Crystal & Space group & Theory & Average electron effective mass [m_0] \\
\hline
Ba$_{3}$Sr$_{3}$Ni$_{10}$Mo$_{8}$W$_{8}$O$_{48}$ & P6$_{3}$/mmc & ML-r2SCAN+U & 7 \\